# Machine-learning estimates for real and hypothetical materials (not calculations)

| Crystal | Symmetry | System | Theory | Phonon thermal conductivity of the isotopically pure crystal [W/m·K] |
|---|---|---|---|---|
| CdS<sub>5</sub>Zn<sub>4</sub> | Pmn2<sub>1</sub> | at 300 K | ML-r²SCAN+rVV10 | 12.7 |
| wurtz-kesterite Cu<sub>2</sub>Se<sub>4</sub>SiZn | - | at 300 K | ML-DFT-r2SCAN | 4.3 |
| Ca<sub>2</sub>Si | Fm-3m | at 300 K | ML-DFT-r2SCAN | 8.9 |
| Hg<sub>2</sub>O<sub>7</sub>S<sub>2</sub> | C2 | at 300 K | ML-DFT-r2SCAN | 0.81 |